1. AsIn3S6 in C2: ML-r2SCAN+rVV10 and r2SCAN elastic constant (C13) 24 GPa
2. AgBa8Pd3 in R-3m: ML-r2SCAN+rVV10 elastic constant (C13) 7 GPa